Estimates, from a fitted model

Table. ML-estimated Poisson's ratio σ.
Be2Ba3O5 | 0.31
ZrCo4C4O | 0.31
CuI2 | 0.29
Sm2Co2Al | 0.33
AgMnK3C6O7 | 0.33
Tb3Ni6Ga2 | 0.29
Al0.08Cu2Ge0.92Se3 | 0.28
Al0.768Co6.32Ge0.032W0.88 | 0.29
TeSiO | 0.22
Sr2ScVO6 | 0.27
TiMn2BiSe2 (space group F-43m) | 0.28
Te3H7N9O | 0.30
Fe2.82Zn0.02O4 | 0.32
Fe0.6Cr0.4Sb2 | 0.23
NbAlV | 0.27
BaS6 | 0.29
AlZr3C | 0.24
Pb2AgCu10Er3Yb2 | 0.31
In7V4Li6N3 | 0.26
SnCr2N | 0.30
Si0.954Sn0.046 | 0.23
Ti0.01V0.99C0.964 | 0.21
Sm0.12La0.88Ni3 | 0.33
AsInMn2N | 0.26